These calculated values have been blurred a little, so none is exact.

Our approximate r²SCAN estimate of the segregation energy at the most favorable site for Nb solute in Al at 500 K is about -0.43 eV.
Based on approximate r²SCAN, the segregation energy at the most favorable site for N solute in Ti at 800 K is estimated at about 0.24 eV.
Within approximate r²SCAN, the segregation energy at the most favorable site for In solute in Ir at 400 K comes to -1.2 eV.
As for In in Rh at 500 K, the segregation energy at the most favorable site with approximate r²SCAN comes out at about -1.2 eV.
The entry for Ta solute in Ir at 650 K records the approximate r²SCAN segregation energy at the most favorable site as -0.07 eV.
Result for Ru solute in Al at 750 K, approximate r²SCAN level, segregation energy at the most favorable site: about -0.5 eV.
Using approximate r²SCAN, we find that the segregation energy at the most favorable site for Au solute in Rh at 600 K is about -0.85 eV.
